These calculated values have been blurred a little, so none is exact

compound & space group & case & theory & remark & result \\
\hline
alpha-Al2O3 & R-3c & C on O's site next to Si on Al's site & approximate DFT-HSE06 & - & binding energy Eb for neutral defects (energy cost of separating the pair) 5.17 eV \\
4H-SiC & P63mc & B on Si's site next to Be on Si's site & approximate DFT-HSE06 & - & binding energy Eb for B_Si[-1] + Be_Si[-2] -> (B_Si–Be_Si)[-3] (energy cost of separating the pair) -0.75 eV \\
molybdenite (MoS2) & #194 & hydrogen-fluorine pair (H_i–F_S) & approximate DFT-HSE06 & - & transition level ε(0/+2) measured from the VBM 0.12 eV \\
monoclinic HfO2 & #14 & tin-lutetium pair (Sn_Hf–Lu_Hf) & approximate DFT-HSE06 & - & transition level ε(0/+1) measured from the VBM 0.2 eV \\
monoclinic ZrO2 & #14 & carbon-carbon pair (C_O–C_O) & approximate DFT-HSE06 & a level of C_O–C_O may be missing & binding energy Eb for n-type limit, EF = Ec (energy cost of separating the pair) -1.49 eV \\
cuprite (Cu2O) & - & zinc-sodium pair (Zn_Cu–Na_Cu) & approximate DFT-HSE06 & - & binding energy Eb for Na_Cu[0] + Zn_Cu[+1] -> (Na_Cu–Zn_Cu)[+1] (energy cost of separating the pair) 0.01 eV \\
β-Si3N4 & #176 & nitrogen-site vacancy & approximate DFT-HSE06 & - & transition level ε(-1/0) measured from the VBM 3.19 eV \\
WSe2 & #194 & platinum hopping between interstitial positions, bulk 2H, net charge 0 & approximate DFT-r2SCAN & - & migration energy in the (0 0 1) plane 1.3 eV \\
h-BN & - & hydrogen-carbon pair (H_i–C_N) & approximate DFT-HSE06 & C_N–H_i(-2) is lower with its parts further apart & transition level ε(-2/0) measured from the VBM 5.33 eV \\
hexagonal La2O3 & - & oxygen-aluminum pair (O_i–Al_La) & approximate DFT-HSE06 & the host may rearrange around Al_La–O_i(+2) & transition level ε(+1/+2) measured from the VBM 1.5 eV \\
ordered Hf0.5Zr0.5O2 & #7 & yttrium-yttrium pair (Y_Zr–Y_Hf), ordered alloy phase & approximate DFT-HSE06 & the host may rearrange around Y_Hf–Y_Zr(+1) & transition level ε(0/+1) measured from the VBM 0.64 eV \\
GaAs & - & hydrogen-nitrogen pair (H_i–N_As) & approximate DFT-HSE06 & - & transition level ε(0/+1) measured from the VBM 1.15 eV \\
Si & - & fluorine-tin pair (F_i–Sn_Si) & approximate DFT-HSE06 & - & binding energy Eb for Sn_Si[0] + F_i[-1] -> (Sn_Si–F_i)[-1] (energy cost of separating the pair) 0.32 eV \\
AlN & - & silicon-oxygen pair (Si_Al–O_N) & approximate DFT-HSE06 & - & binding energy Eb for p-type limit, EF = Ev (energy cost of separating the pair) -1.23 eV \\
In2O3 & #206 & tungsten hopping between interstitial positions, bixbyite, net charge +4 & approximate DFT-r2SCAN & In r2SCAN a form with the displaced host atom further from the guest, or the host further rearranged, lies up to 1.2 eV below the lowest compact form; If the spin changes on the way, to 2 unpaired electrons, the barrier in r2SCAN could be as low as 1.58 eV; If the spin changes on the way, to 2 unpaired electrons, the barrier in HSE06 could be as low as 1.50 eV & 3D migration barrier 1.97 eV \\
MgO & Fm-3m & Li on Mg's site next to a vacancy of Mg & approximate DFT-HSE06 & - & transition level ε(-3/-2) measured from the VBM 2.16 eV \\